Values estimated by a neural network for real and hypothetical materials

Within ML-RPBE, La7Pt3(11-20) (P63mc) is found to have a *CH3 adsorption energy ΔE from RPBE of 0.23 eV. Zn3In4 (C2/m) was studied in ML-r2SCAN meta-GGA, where its incompressibility equals 53 GPa. Sc4Mg5Pd2 (P2/m) was studied in ML-r2SCAN meta-GGA, where its G-modulus equals 21.9 GPa. CoRhP (P4/nmm) was studied in ML-r2SCAN meta-GGA, where its electron-phonon resistivity at 300 K equals 22.3 μΩ·cm. Within ML-r2SCAN+rVV10, a RuAl(110)/HfC(110) (rock salt structure) stack (remark: this method failed a lab check) is found to have a work of separation of 4.42 J/m². Within ML-r2SCAN meta-GGA, Cu2CdMn3O8(1 0 0) (P4332) is found to have a γ_surf of 0.95 J/m². Within ML-r2SCAN+rVV10, amorphous Zn40Ge33W20Ga7 oxide (remark: a learned potential made the glass) is found to have a ΔEf of -1.85 eV atom⁻¹. CaY3H3Pt (C2/m) was studied in ML-r2SCAN meta-GGA, where its estimated E_gap equals 0.00 eV. Within ML-r2SCAN meta-GGA, melt-quenched amorphous Ge17Sb30Se53 (remark: a learned potential made the glass) is found to have a static k value of 21.8. Within ML-HSE06 hybrid DFT, Si incorporated on the Ga sublattice in Sr2CuGaO3S (P4/nmm) (remark: further charges may be stable) is found to have a donor level (1+/0) above Ev of 2.06 eV. Within ML-r2SCAN meta-GGA, Si7GeB16C8S16 (R3m) (temperature: 300) is found to have a directionally averaged lattice thermal conductivity κl at 300 K for a monoisotopic composition (Peierls–Boltzmann equation, r2SCAN) of 96 W/(m K). LaMnPO (P4/nmm) (at T = 300 K) was studied in ML-r2SCAN meta-GGA, where its lattice contribution to thermal conductivity in the isotopically pure limit equals 13.0 W/(m K). Within an ML model of a dielectric-dependent hybrid with spin–orbit coupling, a SrSn0.75Zr0.25O3/BaSn0.5Zr0.5O3 heterostructure, strained to PbTiO3 (001) (remark: this method failed a lab check) is found to have a band offset VBM(SrZr0.25Sn0.75O3) − VBM(BaZr0.5Sn0.5O3) of -0.11 eV. Within ML-HSE06 with spin–orbit coupling, a GaP0.375As0.625/Ge0.625Si0.375 heterostructure, strained to GaAs (110) (remark: this method failed a lab check) is found to have a band offset VBM(GaAs0.625P0.375) − VBM(Si0.375Ge0.625) of -0.43 eV. Within ML-r2SCAN meta-GGA, LaZr7Ti32Si5N35 (R3m) is found to have an electron-phonon resistivity at 300 K of 58 μΩ·cm. Cd4TeS3 (Pmn21) was studied in ML-HSE06 hybrid DFT, where its estimated E_gap equals 1.87 eV. Within ML-r2SCAN meta-GGA, HfOs on Cd2SeTe(110) is found to have an interfacial energy of 0.73 J/m². Hf7B6CN2 (Cmmm) was studied in ML-r2SCAN meta-GGA, where its plasma energy ħω_p (r2SCAN) equals 3.58 eV. Within ML-r2SCAN meta-GGA, La2Pd17(10-11) (R-3m) is found to have a work function of 4.28 eV. BeGaPS (Pmm2) was studied in ML-HSE06 hybrid DFT, where its estimated E_gap equals 2.21 eV. Within ML-r2SCAN+U+rVV10, Fr2ReBrCl5 (Pca21) is found to have an estimated E_gap of 2.06 eV. Within ML-r2SCAN meta-GGA, LiLaGeO4 (P21/c) is found to have a mh of 4.4 m₀. the a-La0.9Al0.1O1.5/GaN heterojunction was studied in ML-r2SCAN with hybrid band edges (remark: a learned potential made the glass; this method failed a lab check), where its band offset CBM(La0.9Al0.1O1.5) − CBM(GaN) equals 1.82 eV. Within ML-HSE06 with spin–orbit coupling, AlAs0.875P0.125/Al0.5Ga0.5As0.5P0.5 on GaAs(001) (remark: this method failed a lab check) is found to have a band offset VBM(AlAs0.875P0.125) − VBM(Al0.5Ga0.5As0.5P0.5) of -0.18 eV.